Machine-learning estimates, not calculations

{"formula": "hexagonal NiSb(10-10) on hexagonal Hf(0001)", "xc": "ML-r2SCAN+rVV10", "interfacial work of separation [J m⁻²]": 2.73}
{"formula": "cubic LuMg(100) on rhombohedral InF3(10-14)", "xc": "ML-r2SCAN+rVV10", "remark": "this method failed a lab check: work of separation", "interfacial work of separation [J m⁻²]": 4.98}